# Properties predicted by machine learning for known or invented materials (not first-principles results)

formula & method & remark & work of separation [J/m²] \\
\hline
Cmmm Nb5B6(010) on Imm2 SrSi6N8(010) & ML-r2SCAN+rVV10 & this method failed a lab check & 3.06 \\
B$_{6}$O(01$\bar{1}$2) on a SrMg$_{2}$N$_{2}$(10$\bar{1}$1) substrate & ML-r2SCAN+rVV10 & this method failed a lab check & 2.02 \\